## Sr2LaZrO6 (P21/c, No. 14)
ML-HSE06 results
predicted band gap: 0.00 eV

## Li6Br5Cl (P3m1)
ML-HSE06 results
predicted band gap: 6.13 eV

## BeZn2TePb3Se5 (P321, No. 150)
ML-HSE06 results
predicted band gap: 1.69 eV

## Ba3Sr9Bi4Br12 (Pmmm, No. 47)
ML-G0W0 with spin-orbit coupling results
predicted band gap: 1.95 eV

## LaTa3S6 (P6322)
ML-HSE06 results
predicted band gap: 1.03 eV

## Pd3PtIn2 (Cmmm, No. 65)
ML-HSE06 results
predicted band gap: 0.00 eV

## Ge3Sb8As4S24 (P-1, No. 2)
ML-DD-r2SCANH with spin-orbit coupling results
predicted band gap: 2.30 eV

## Cd4CuSe5 (Cmc21, No. 36)
ML-HSE06+D3 results
predicted band gap: 0.05 eV

## CuCdAl2Si3BS8 (Pc, No. 7)
ML-HSE06 results
predicted band gap: 2.71 eV

## Ra3Sn2O7 (I4/mmm, No. 139)
ML-HSE06 results
predicted band gap: 3.04 eV

## SrGeO2 (P4/mmm, No. 123)
ML-HSE06 results
predicted band gap: 0.32 eV

## In5S5Br (Pmn21, No. 31)
ML-DD-r2SCANH with spin-orbit coupling results
predicted band gap: 1.95 eV

## SrOsGeH (P4/nmm, No. 129)
ML-HSE06 results
predicted band gap: 0.00 eV

## ordered Tl2Te0.75S2.25 (R-3, No. 148)
ML-HSE06 results
predicted band gap: 1.53 eV

## NdYSc2O6 (P21/m, No. 11)
ML-HSE06 results
remark: 4f levels left out
predicted band gap: 5.82 eV

## FeZnS2 (I-42d, No. 122)
ML-HSE06 results
predicted band gap: 2.66 eV

## FeInSe3 (P3m1, No. 156)
ML-GW (G0W0@r2SCAN) results
predicted band gap: 0.74 eV

## SnO(SO4)·H2O (P-1, No. 2)
ML-HSE06 results
predicted band gap: 5.46 eV

## barium monofluorophosphate (Pnma, No. 62)
ML-GW (G0W0@r2SCAN) results
predicted band gap: 9.07 eV

## SrPa2O6 (C2, No. 5)
ML-GW (G0W0@r2SCAN) results
predicted band gap: 5.09 eV

## Ba9Mn7O21 (R-3c, No. 167)
ML-HSE06 results
predicted band gap: 3.02 eV

## Sr5Al4B6Pt5O30 (R-3, No. 148)
ML-HSE06 results
predicted band gap: 4.01 eV

## MnInGaAlO6 (P31m, No. 157)
ML-HSE06 results
predicted band gap: 2.38 eV

## Ca2PdGe6 (Immm, No. 71)
ML-HSE06 results
predicted band gap: 0.00 eV